{"formula": "largely disordered AuTi on amorphous Al2O3", "xc": "ML-DFT-r2SCAN", "remark": "a learned potential made the glass; this method failed a lab check", "metal gate effective work function [eV]": 4.02}
{"formula": "WSi3 on amorphous Al2O3", "xc": "ML-DFT-r2SCAN", "remark": "a learned potential made the glass; this method failed a lab check", "metal gate effective work function [eV]": 4.19}
{"formula": "Y on amorphous HfSiO4", "xc": "ML-DFT-r2SCAN", "remark": "a learned potential made the glass; this method failed a lab check", "metal gate effective work function [eV]": 3.69}
{"formula": "Al3Sr on amorphous SiO2", "xc": "ML-DFT-r2SCAN", "remark": "a learned potential made the glass; this method failed a lab check", "metal gate effective work function [eV]": 3.04}
{"formula": "largely disordered W on amorphous ZrO2, with 7 O/nm² at the interface", "xc": "ML-DFT-r2SCAN", "remark": "a learned potential made the glass; this method failed a lab check", "metal gate effective work function [eV]": 4.19}
{"formula": "crystalline ZrVN2 on amorphous ZrO2", "xc": "ML-DFT-r2SCAN", "remark": "a learned potential made the glass; this method failed a lab check", "metal gate effective work function [eV]": 3.54}
{"formula": "Fe3Zr on amorphous HfO2", "xc": "ML-DFT-r2SCAN", "remark": "a learned potential made the glass; this method failed a lab check", "metal gate effective work function [eV]": 3.72}
{"formula": "Hf3N on amorphous ZrO2", "xc": "ML-DFT-r2SCAN", "remark": "a learned potential made the glass; this method failed a lab check", "metal gate effective work function [eV]": 3.69}